Machine-learning estimates, not calculations

hexagonal ZrNi3 (10-10) on a rhombohedral Bi4Te3 (10-14) substrate by surrogate r2SCAN+rVV10 (remark: this method failed a lab check: work of separation) => interfacial work of separation 2.4 J m⁻²
Pm-3m Ni3Si(100) on Fm-3m AgCl(100) by surrogate r2SCAN+rVV10 (remark: this method failed a lab check: work of separation) => interfacial work of separation 1.71 J m⁻²
orthorhombic CaTi2O4 (001) on a tetragonal Ca2ZnN2 (001) substrate by surrogate r2SCAN+rVV10 (remark: this method failed a lab check: work of separation) => interfacial work of separation 1.28 J m⁻²
tetragonal BaSrTi2O6 (100) [perovskite (110)] on a columbite CaNb2O6 (100) substrate by surrogate r2SCAN+rVV10 => interfacial work of separation 0.96 J m⁻²
Fm-3m PbTe(100) on P63mc AlN(10-10) by surrogate r2SCAN+rVV10 => interfacial work of separation 0.81 J m⁻²
cubic ScPd3 (111) on a hexagonal Nb2AlC (0001) substrate by surrogate r2SCAN+rVV10 => interfacial work of separation 4.44 J m⁻²
tetragonal YSi2 (001) on a hexagonal Hf2S (0001) substrate by surrogate r2SCAN+rVV10 => interfacial work of separation 3.84 J m⁻²
CsCl-type LiTl (110) on a pyroxene-type BiGaO3 (100) substrate by surrogate r2SCAN+rVV10 (remark: this method failed a lab check: work of separation) => interfacial work of separation 1.36 J m⁻²
trigonal SiO2 (01-11) on a trigonal La2O3 (0001) substrate by surrogate r2SCAN+rVV10 => interfacial work of separation 2.7 J m⁻²
Cmcm CrB(010) on P63/mmc Ti3Al(0001) by surrogate r2SCAN+rVV10 => interfacial work of separation 5.1 J m⁻²
trigonal La2O2Se (01-11) on a cubic AlAs (100) substrate by surrogate r2SCAN+rVV10 => interfacial work of separation 1.2 J m⁻²
cubic LaRu2 (100) on an antiperovskite Ti3InN (100) substrate by surrogate r2SCAN+rVV10 => interfacial work of separation 3.84 J m⁻²
rock-salt ErAs (100) on an antiperovskite Sr3BiN (110) substrate by surrogate r2SCAN+rVV10 (remark: this method failed a lab check: work of separation) => interfacial work of separation 0.62 J m⁻²
cubic Rb2O (110) on an orthorhombic BaBr2 (101) substrate by surrogate r2SCAN+rVV10 => interfacial work of separation 0.99 J m⁻²
R-3c Al2O3(01-12) on Pa-3 MgTe2(100) by surrogate r2SCAN+rVV10 => interfacial work of separation 0.77 J m⁻²
rhombohedral Ni3Se2 (10-11) on a MAX-phase Zr2InN (0001) substrate by surrogate r2SCAN+rVV10 => interfacial work of separation 3.47 J m⁻²
R-3m PtCoO2(0001) on P4/mmm TiAl(001) by surrogate r2SCAN+rVV10 => interfacial work of separation 7.89 J m⁻²
cubic LaTe (100) on a CsCl-type LiTl (100) substrate by surrogate r2SCAN+rVV10 => interfacial work of separation 0.91 J m⁻²
interface between TiN (001) and Ga-terminated Ti2GaC (0001) by surrogate r2SCAN+rVV10 (remark: this method has passed no lab check, and failed one on pairs that react) => interfacial work of separation 1.45 J m⁻²
hexagonal Pt2B (10-10) on a rhombohedral InF3 (0001) substrate by surrogate r2SCAN+rVV10 (remark: this method failed a lab check: work of separation) => interfacial work of separation 0.94 J m⁻²
monoclinic Pt5Se4 (001) on an orthorhombic Ag2SO4 (011) substrate by surrogate r2SCAN+rVV10 (remark: this method failed a lab check: work of separation) => interfacial work of separation 0.73 J m⁻²
Fm-3m HoS(100) on I4/mcm Ta2Si(211) by surrogate r2SCAN+rVV10 => interfacial work of separation 1.99 J m⁻²
Fd-3m LaRh2(100) on R-3m HgIn(01-12) by surrogate r2SCAN+rVV10 => interfacial work of separation 2.45 J m⁻²
Ga(010) on SiC(110) (zinc blende structure) by surrogate r2SCAN+rVV10 (remark: this method failed its lab check) => interfacial work of separation 2.57 J m⁻²
rhombohedral Bi (01-12) on a trigonal SiO2 (10-10) substrate by surrogate r2SCAN+rVV10 (remark: this method failed a lab check: work of separation) => interfacial work of separation 1.25 J m⁻²
hexagonal Ti2GaC (0001) on a hexagonal FeSn (10-10) substrate by surrogate r2SCAN+rVV10 => interfacial work of separation 3.38 J m⁻²
interface between Sc (0001) and Al-terminated Ti2AlN (0001) by surrogate r2SCAN+rVV10 (remark: this method has passed no lab check, and failed one on pairs that react) => interfacial work of separation 3.01 J m⁻²
tetragonal W2B (211) on a hexagonal Be (0001) substrate by surrogate r2SCAN+rVV10 => interfacial work of separation 4.28 J m⁻²
hexagonal Ti2GaC (0001) on a bcc Ta (111) substrate by surrogate r2SCAN+rVV10 => interfacial work of separation 4.05 J m⁻²
C15 MgCu2 (100) on a cubic RuSi (110) substrate by surrogate r2SCAN+rVV10 (remark: this method failed a lab check: work of separation) => interfacial work of separation 3.05 J m⁻²
Im-3m Nb(110) on C2/c Li3TaO4(001) by surrogate r2SCAN+rVV10 (remark: this method failed a lab check: work of separation) => interfacial work of separation 1.36 J m⁻²
Pnma Ir2Si(001) on I4/mmm Sr3Ti2O7(001) by surrogate r2SCAN+rVV10 (remark: this method failed a lab check: work of separation) => interfacial work of separation 1.59 J m⁻²